Estimated by a model fitted to DFT

We ran ML-predicted hybrid DFT (HSE06) on a vacancy of O next to interstitial F in monoclinic ZrO2 [P21/c] and found that its Eb (neutral defects, positive = bound) is 3.83 eV. When the complex formed by B replacing Hf and B replacing Hf in m-hafnium dioxide is calculated with ML-estimated hybrid DFT (HSE06) (remark: shallow levels aren't counted), the (−2/0) transition level above the valence band is 1.57 eV. We ran ML-hybrid DFT (HSE06) on the complex formed by Zr replacing Ga and Ca replacing Ga in α-gallium mononitride and found that its Eb (neutral defects, positive = bound) is 3.27 eV. We ran ML-predicted hybrid DFT (HSE06) on the complex formed by Te replacing C and Be replacing Si in 4H-carborundum [P63mc] and found that its Eb (Be_Si′′ + Te_C•• -> (Be_Si–Te_C)×, positive = bound) is 3.5 eV. When Fe on Al's site next to Fe on Al's site in alpha-Al2O3 [R-3c] is calculated with estimated hybrid DFT (HSE06) (remark: shallow levels aren't counted), the (−2/−1) double acceptor level below the conduction band is 3.34 eV. We ran ML-predicted hybrid DFT (HSE06) on the complex formed by Sc replacing Ga and Ge replacing Ga in beta-gallia and found that its Eb (EF = Ev + Eg/2, positive = bound) is 0.04 eV. We ran ML-predicted hybrid DFT (HSE06) on the complex formed by a Zn substitutional and an O substitutional in elemental silicon-I and found that its Eb (O_Si• + Zn_Si′ -> (O_Si–Zn_Si)×, positive = bound) is 2.76 eV. We ran ML-hybrid DFT (HSE06) on the complex formed by Zn replacing Al and Fe replacing Al in wurtzite aluminium nitride (remark: shallow levels aren't counted) and found that its (−1/0) acceptor level above the valence band is 1.15 eV.